Surrogate-model predictions

* hexagonal Mg(10-10)/bcc Nb(111) interface: surrogate r²SCAN+rVV10 work of separation 2.52 J/m²
* rhombohedral NaRhO2(0001)/antiperovskite K3OI(100) interface: surrogate r²SCAN+rVV10 work of separation 1.05 J/m²
* hexagonal InN(0001)A/trigonal CaZn2P2(0001) interface: surrogate r²SCAN+rVV10 work of separation 1.9 J/m²
* bcc V(100)/rhombohedral HgIn(10-14) interface: surrogate r²SCAN+rVV10 work of separation 2.7 J/m²
* α-V3S(110)/cubic antiperovskite Ca3PN(100) interface: surrogate r²SCAN+rVV10 (remark: this method failed a lab check: work of separation) work of separation 1.81 J/m²
* zinc-blende BeTe(100)/cubic SrZrO3(100) interface: surrogate r²SCAN+rVV10 work of separation 1.88 J/m²
* 6H SiC(10-10)/rock-salt LiI(100) interface: surrogate r²SCAN+rVV10 work of separation 0.71 J/m²
* orthorhombic Ti3B4(001)/orthorhombic BaZnOS(110) interface: surrogate r²SCAN+rVV10 (remark: this method failed a lab check: work of separation) work of separation 2.83 J/m²